These calculated values have been blurred a little, so none is exact

approximate HSE06 gives a tungsten–vacancy defect pair (W_In–V_Zn) in monoclinic IGZO [P2/m] (modeled as an ordered alloy) a transition level above valence band (+1/0) of 2.75 eV.

approximate HSE06 gives Sc on Hf's site next to a vacancy of O in monoclinic HfO2 [P21/c] a transition level above valence band (+2/+1) of 0.51 eV.